A (110) slab of MnFe5B3 (C222, No. 21) was studied in ML-RPBE, where its adsorption energy of O by RPBE equals -0.77 eV.
The (11-21) surface of Pt2Ge (P-62m) was studied in ML-RPBE, where its adsorption energy of H by RPBE equals -0.47 eV.